Estimates from a network trained on simulations for possibly hypothetical materials (not first-principles results)

crystal; symmetry; system; method; diffusion energy barrier [eV]
MgTa2S4 (magnesium tantalum sulfide); Pnnm; vacancy-mediated magnesium self-diffusion, ion charge: 2, path: the easiest; ML-r2SCAN+rVV10 on a learned potential's paths; 0.88